Estimated by a model fitted to DFT

When Ge(Ca) diffusing via V(Ca) carrying total charge 0 in CaF2 [Fm-3m] (fluorite-type) is calculated with ML-HSE06, the migration barrier is 1.99 eV.
When the +1 state of Mn on the C site paired with a C vacancy in diamond is calculated with ML-r2SCAN, the migration barrier is 8.01 eV.
We ran ML-estimated r2SCAN on migration of interstitial germanium in Al2O3 [C2/m] (θ-phase, charge +2) and found that its long-range migration barrier is 0.84 eV.
We ran ML-r2SCAN on interstitial Au atoms with charge +1 in HfO2 (monoclinic) and found that its migration barrier is 2.36 eV.
When Cl substituting O and migrating via a O vacancy in charge state +1 in bixbyite Y2O3 is calculated with ML-r2SCAN, the kinetic barrier to long-range diffusion is 2.67 eV.
We ran ML-predicted r2SCAN on diffusing S interstitials with charge -2 in ZnO [P63mc] (wurtzite) and found that its migration enthalpy is 1.12 eV.
When N on interstitial sites carrying total charge 0 in zinc-blende BAs is calculated with estimated r2SCAN, the activation energy for migration is 1.52 eV.
When Si-site N with an adjacent Si vacancy carrying total charge -1 in 3C-SiC is calculated with ML-estimated r2SCAN, the migration barrier is 4.92 eV.
When Pd migration by the interstitial mechanism in ZnSe [F-43m] (zinc-blende, charge +2) is calculated with surrogate HSE06, the rate-limiting migration barrier is 0.67 eV.
We ran ML-r2SCAN on Sr(i)(+2) in zinc-blende GaP and found that its migration energy is 1.44 eV.
When Ta interstitial in the +3 charge state in SrTiO3 (tetragonal) is calculated with ML-r2SCAN, the migration energy is 2.39 eV.
We ran estimated r2SCAN on mobile interstitial Pt, q = +1 in zinc-blende GaSb and found that its migration barrier is 0.4 eV.
We ran surrogate HSE06 on Mo_i carrying total charge +3 in β-Ga2O3 and found that its migration barrier is 1.44 eV.
We ran ML-predicted r2SCAN on Sr_Ta with a neighbouring V_Ta in TaC (rock-salt) and found that its diffusion barrier is 4.72 eV.
We ran surrogate r2SCAN on Au interstitial [+1] in YOF [R-3m] (rhombohedral) and found that its migration barrier is 1.38 eV.
We ran ML-estimated r2SCAN on the -2 state of interstitially diffusing Se in HfSiO4 (zircon-type) and found that its migration barrier is 0.64 eV.
When Re_i carrying total charge -1 in BN [P63/mmc] (hexagonal) is calculated with estimated r2SCAN, the diffusion barrier is 0.63 eV.
When interstitially diffusing C, q = +4 in zinc-blende CdTe is calculated with estimated r2SCAN, the hopping barrier for long-range diffusion is 1.12 eV.
When the +4 state of C in interstitial configuration in In2O3 (bixbyite) is calculated with ML-predicted HSE06, the migration barrier is 1.74 eV.
When Sr atom at an interstitial site in charge state +2 in wurtzite AlN is calculated with ML-predicted r2SCAN, the kinetic barrier to long-range diffusion is 0.95 eV.
When the interstitial Fe atom carrying total charge +1 in Si2N2O (orthorhombic) is calculated with estimated r2SCAN, the hopping barrier for long-range diffusion is 0.46 eV.
When F_int(+1) in SiO2 (α-quartz) is calculated with ML-r2SCAN, the migration barrier is 1.08 eV.
When N migration by the interstitial mechanism in GeO2 [P3121] (α-quartz, charge -3) is calculated with surrogate HSE06, the kinetic barrier to long-range diffusion is 1.62 eV.
We ran estimated HSE06 on Cu atom at an interstitial site in charge state +2 in Sc2O3 (bixbyite) and found that its rate-limiting migration barrier is 1.16 eV.